Hf4Ti3Se3O20 (P-1) by ML-HSE06 => electronic permittivity 4.13
Ba4Cd3HgSb8Zn4 (Cmm2) by ML-r2SCAN and r2SCAN+rVV10 => electronic permittivity 14.5